{"formula": "ZnSiSbAs", "sg": "R3m", "case": "(0001) surface", "xc": "ML-r2SCAN+rVV10", "ionization potential (IP) [eV]": 4.45}
{"formula": "Sb6NiSe5", "sg": "C2/m", "case": "(100) surface", "xc": "ML-r2SCAN meta-GGA", "work function Φ [eV]": 4.39}
{"formula": "Ca2Hf7O16", "sg": "R-3, no. 148", "case": "one calcium and one hafnium atom with their lattice sites swapped, charge: 0", "xc": "ML-r2SCAN meta-GGA", "close anti-site pair energy [eV]": 1.64}
{"formula": "YAl3Te6", "sg": "P-31c, no. 163", "case": "(10-11)-oriented surface", "xc": "ML-r2SCAN+rVV10", "surface energy per unit area [J/m²]": 0.39}
{"formula": "face-centered cubic Al", "case": "Zn as a dilute alloying solute", "xc": "ML-r2SCAN meta-GGA", "ΔH_sol (elemental solute reference) [eV]": 0.18}
{"formula": "TiAu2", "sg": "I41/amd, no. 141", "case": "(101)-oriented surface", "xc": "ML-r2SCAN meta-GGA", "work function Φ [eV]": 4.61}
{"formula": "a-HfLiOx (Hf:Li = 71:29)", "xc": "ML-r2SCAN with HSE06's shift", "remark": "a learned potential made the glass; this method failed a lab check", "predicted Tauc-plot optical bandgap [eV]": 5.57}
{"formula": "Sc5Ni2Ag", "sg": "I4/mcm, no. 140", "xc": "ML-r2SCAN meta-GGA", "Drude plasma energy ħΩ_p [eV]": 2.09}
{"formula": "Sb(0001) on SnO2-ended BaSnO3(001) (cubic perovskite structure)", "xc": "ML-r2SCAN+rVV10 with HSE06 band edges", "ΦBn [eV]": 0.13}
{"formula": "ErBi2O4Cl", "sg": "P4/mmm, no. 123", "case": "substitutional tin on the bismuth site (SnBi)", "xc": "ML-r2SCAN with HSE06 band edges", "remark": "further charges may be stable; 4f levels left out", "(0/-) level relative to the valence band maximum [eV]": 1.73}
{"formula": "TlCaIO6", "sg": "Cc, no. 9", "xc": "ML-r2SCAN meta-GGA", "predicted VBM–CBM gap [eV]": 1.63}
{"formula": "PdCu3 contact on 6H-SiC(000-1)", "xc": "ML-r2SCAN meta-GGA", "interface energy per unit area [J/m²]": 1.30}
{"formula": "BaO", "sg": "Fm-3m", "case": "K on Ba's site", "xc": "ML-DD-RSH-CAM", "remark": "further charges may be stable", "(0/-) level relative to the valence band maximum [eV]": 1.17}
{"formula": "LiIn4TlSe3S5", "sg": "R3m, no. 160", "xc": "ML-DD-r2SCANH with spin-orbit coupling", "predicted VBM–CBM gap [eV]": 1.24}
{"formula": "β-Al0.5In0.25Ga1.25O3/β-AlIn0.5Ga0.5O3 on β-Al0.75Ga1.25O3(−201)", "xc": "an ML model of a dielectric-dependent hybrid+SOC", "remark": "this method failed a lab check", "valence-band offset (β-Al0.5In0.25Ga1.25O3 minus β-AlIn0.5Ga0.5O3) [eV]": -0.09}
{"formula": "MnZr4P8", "sg": "F-43m", "xc": "ML-HSE06 hybrid DFT", "predicted VBM–CBM gap [eV]": 0.00}